# Properties predicted by machine learning for materials that may not exist

formula  space group  theory  elastic anisotropy index Aᵁ
Ga10Zn7  P-31m  ML-DFT-r2SCAN  1.6
C4H10Cu2I2N2  C2/c  ML-r2SCAN+rVV10  1.9
Al3PtSi3  Pmm2  ML-DFT-r2SCAN  0.7
sodium zinc orthosilicate  Pmn2_1  ML-DFT-r2SCAN  0.6
Sr2ScInTe5  Cmc2_1  ML-r2SCAN+rVV10  0.5
CuGaTeC  Cc  ML-DFT-r2SCAN  1.1
K2LiInP2O8  P2_1/c  ML-DFT-r2SCAN  0.3
Mg2Mo3O8  P6_3mc  ML-DFT-r2SCAN  0.4